Q: What does ML-r²SCAN + spin-orbit coupling give for triclinic Ba4 Na2 O10 [P1̄, triclinic]?
A: The conduction-band spin-splitting coefficient α is 0.0000 eV Å.

Q: What does ML-r2SCAN meta-GGA give for tetragonal As2 Fe1 Pd9 [P4/mmm, tetragonal]?
A: The degree of spin polarization of the current is 22 %.